Neural-network predictions for possibly hypothetical materials (not calculations)

BaSr3YRuO3 [P1]
functional: ML-r2SCAN
B<sub>0</sub>: 52 GPa

trigonal Ti<sub>5</sub>Mn [P-3, #147]
functional: ML-r2SCAN
ΔH<sub>f</sub>: 0.0 eV/atom

HfZr7O16 [I-4m2]
functional: ML-r2SCANh
ΔH<sub>f</sub>: -3.8 eV/atom

amorphous Ti72Sc14Hf14 oxide
functional: ML-r2SCAN with HSE06's shift
remark: a learned potential made the glass; this method failed a lab check
predicted Tauc optical gap: 4.1 eV

cubic Sr<sub>2</sub>Ni<sub>2</sub>OF<sub>6</sub> [Fd-3m, #227]
functional: ML-r2SCAN+U
electron effective mass m*: 5 m_e

orthorhombic Al<sub>4</sub>SnO<sub>7</sub>(2 1 0) surface [Pmn2<sub>1</sub>, #31], from the bulk band edges
functional: ML-r2SCAN
VBM depth below vacuum: 7.1 eV

antifluorite-type lithium oxide (111) covered by lead(111)
functional: ML-r2SCAN+rVV10 with HSE06 band edges
electron injection barrier: 5.0 eV

tetragonal DyBe<sub>9</sub>Al<sub>2</sub>Co<sub>3</sub>Pd<sub>6</sub> [P4/mmm, #123]
functional: ML-r2SCAN
Drude plasma frequency: 4.0 eV

calcium metaantimonate (10-12) with a lanthanum borate (101) overlayer
functional: ML-r2SCAN+rVV10 with HSE06 band edges
valence band lineup (LaBO<sub>3</sub> measured from CaSb<sub>2</sub>O<sub>6</sub>): 0.7 eV

monoclinic Pb<sub>2</sub>CoNpO<sub>6</sub> [C2/m, #12]
functional: ML-HSE06, on the structure from r2SCAN+U
ε<sub>∞</sub>: 6.0

monolayer PdSe2 on TaC(100)
functional: ML-r2SCAN+rVV10
unrelaxed interfacial cleavage energy: 1.5 J m-2

monoclinic potassium chloroaurate [C2/c, #15]
functional: ML-r2SCAN and r2SCAN+rVV10
ε(0): 5.1

Ir3Al on amorphous HfSiO4
functional: ML-r2SCAN
remark: a learned potential made the glass
work of separation with slabs frozen at the interface geometry: 1.4 J m-2

tetragonal Hf<sub>2</sub>Co<sub>2</sub>Si<sub>2</sub>TcPd [I-4m2, #119]
functional: ML-r2SCAN
ΔH<sub>f</sub>: -0.6 eV/atom

monoclinic MgGa<sub>3</sub>Fe<sub>15</sub>Ge<sub>5</sub> [Pm, #6]
functional: ML-r2SCAN
remark: without LO-TO splitting
highest optical phonon frequency at Γ: 320 cm⁻¹

tetragonal Mg<sub>2</sub>FeIr<sub>5</sub>Ge<sub>2</sub>(1 1 0) surface [P4/mbm, #127]
functional: an ML model of the study of adsorption in HSE06+D4 (starting from r2SCAN's structures)
HSE06-D4 E<sub>ad</sub> of O: -0.2 eV

monoclinic TiAl<sub>2</sub>RuPt<sub>2</sub>(1 0 1) surface [Pm, #6]
functional: ML-r2SCAN
CO adsorption energy (r2SCAN): -2.2 eV

AlInAs<sub>2</sub>(100) [zincblende (110)] deposited on barium stannate (110), fit 3
functional: ML-r2SCAN+rVV10
remark: this method failed a lab check
work per unit area to separate the interface into two free surfaces: 1.9 J m-2

B-type pentoxide-type tantalum pentoxide (110) covered by nickel(111)
functional: ML-r2SCAN+rVV10 with HSE06 band edges
electron injection barrier: 1.9 eV

a-Zr<sub>0.8</sub>Nb<sub>0.2</sub>O<sub>2.1</sub>/monolayer tungsten diselenide interface
functional: ML-r2SCAN with hybrid band edges
remark: a learned potential made the glass; this method failed a lab check
conduction band lineup (Zr<sub>0.8</sub>Nb<sub>0.2</sub>O<sub>2.1</sub> measured from WSe<sub>2</sub>): 0.5 eV

monoclinic Sc<sub>4</sub>CoIr [C2/c, #15]
functional: ML-r2SCAN
B<sub>0</sub>: 85 GPa

orthorhombic barium tetraborate(0 1 0) surface [Pmn2<sub>1</sub>, #31], from the bulk band edges
functional: ML-r2SCAN
VBM depth below vacuum: 6.6 eV

In0.3125Al0.1875Ga0.5As0.3125P0.6875/In0.25Al0.75As on GaAs(001)
functional: ML-HSE06+SOC
remark: this method failed a lab check
valence band lineup (In<sub>0.3125</sub>Al<sub>0.1875</sub>Ga<sub>0.5</sub>As<sub>0.3125</sub>P<sub>0.6875</sub> measured from In<sub>0.25</sub>Al<sub>0.75</sub>As): -0.1 eV

GeNb3S6 [P63/mcm]
functional: ML-r2SCAN
predicted energy gap: 0.0 eV

orthorhombic Y<sub>3</sub>Cu<sub>9</sub>Ag<sub>2</sub>Sb<sub>17</sub> [C222, #21]
functional: ML-HSE06
predicted energy gap: 0.0 eV

Ge<sub>0.71875</sub>Si<sub>0.28125</sub>/Hg<sub>0.5</sub>Zn<sub>0.5</sub>Se<sub>0.6875</sub>Te<sub>0.3125</sub> heterojunction, coherently strained to (001)-oriented InP
functional: ML-HSE06+SOC
remark: this method failed a lab check
valence band lineup (Si<sub>0.28125</sub>Ge<sub>0.71875</sub> measured from Hg<sub>0.5</sub>Zn<sub>0.5</sub>Se<sub>0.6875</sub>Te<sub>0.3125</sub>): 0.5 eV

monolayer hafnium diselenide on a Td-WTe<sub>2</sub> electrode
functional: ML-r2SCAN+rVV10
unrelaxed interfacial cleavage energy: 0.3 J m-2

amorphous Ta80Ga15Bi5 oxide
functional: ML-r2SCAN+rVV10
remark: a learned potential made the glass
mass density: 7.3 g cm⁻³

cubic TiTaRu<sub>6</sub>(1 0 0) surface [Fm-3m, #225]
functional: ML-r2SCAN
surface energy σ: 2.8 J m-2

interface between largely disordered CdMg and a-ZrO<sub>2</sub>
functional: ML-r2SCAN
remark: a learned potential made the glass; this method failed a lab check
WF_eff: 3.5 eV

monoclinic CaMnSe<sub>2</sub>O<sub>6</sub>(1 1 0) surface [C2/c, #15]
functional: ML-r2SCAN+U
VBM depth below vacuum: 5.9 eV

monoclinic Mg<sub>5</sub>MnO<sub>6</sub> [C2/m, #12], neutral O monovacancy, at the O-rich extreme
functional: ML-r2SCAN+U
defect formation energy: 6.9 eV